To the reader: each result here is what a machine-learned model estimates the named functional would give, not a calculation or measurement. Some random noise has been added.

Applied to the $\mathrm{S_{Ge}}$–$\mathrm{Ga_{Ge}}$ center in diamond-cubic germanium (#227), surrogate HSE06 gives the binding energy (positive if they attract) (between neutral defects) as 1.8 eV.
Evaluating the interstitial binding energy (relative to the existing neutral cluster and a distant neutral interstitial, positive if bound) for Au at an interstitial site bound to the GaV cluster in diamond cubic Si (Fd-3m) with surrogate HSE06 gives 5.7 eV.
If surrogate HSE06 is used for the selenium-hafnium pair (Se$_\text{Ge}$–Hf$_\text{i}$) in α-Ge, the resulting E$_{bind}$ (neutral pair from neutral constituents, positive means attraction) is 1.63 eV.
For a chlorine substitutional adjacent to the hydrogen interstitial in silicon-I, the surrogate HSE06 E_b (neutral pair from neutral constituents, energy released on pairing) is 2.18 eV.
Surrogate HSE06 E_bind (neutral pair from neutral constituents, > 0 is attractive) for Cu on Si's site next to N on Si's site in zinc-blende SiGe (F-43m, an ordered alloy): about 1.07 eV.
